In place of calculations or measurements, all entries below give a machine-learned model's estimate of what the named method would yield. Some random noise has been added.

The work of separation after relaxation that estimated r2SCAN assigns to the Rh(001)/LaPO4(010) interface with C at 0.92 monolayer coverage (remark: not checked against measurements) is 0.2 J/m2.
Property: interfacial work of separation; system: Au(111) on Re-terminated ReB2(0001) with a sheet density of 3.9e14 S atoms per cm² between them (remark: not checked against measurements); estimated r2SCAN value: 0.80 J/m2.
For an interface holding 5.2 atoms/nm² of C between CuAu(101) and YB6(111) (remark: this method has passed no lab check, and failed one on pairs that react), the interfacial work of separation at the estimated r2SCAN+rVV10 level of theory is 2.1 J/m2.
Estimated r2SCAN+rVV10 | the In(101)/Al-terminated Ta2AlC(0001) interface with an amount of H equivalent to 0.90 ML (remark: this method has passed no lab check, and failed one on pairs that react) | work of adhesion (energy per area to part the interface into relaxed surfaces, leaving the impurity where the energy is lower) | about 1.10 J/m2
The estimated r2SCAN data give the work of separation (relaxed separated slabs minus the joined interface, per unit area, with the impurity on its preferred side) for TiN(001) on tungsten carbide-type TaN(10-10) with Si at a dose of 1.4e15 cm^-2 between them (remark: not checked against measurements) as 0.5 J/m2.
Here the film-substrate work of separation (including relaxation, with the impurity remaining on the surface where it is more stable) for TiN(001) in contact with polar orthorhombic hafnia-type HfO2(100) across an interface containing C at a coverage of 0.23 ML (remark: not checked against measurements) is given by estimated r2SCAN as about 1.3 J/m2.
The entry for an overlayer of Ba(110) on B-terminated VB2(0001) with N at a coverage of 1.50 ML at the buried interface (remark: this method has passed no lab check, and failed one on pairs that react) records the estimated r2SCAN+rVV10 relaxed work of separation (impurity left on the energetically preferred surface) as 2.3 J/m2.
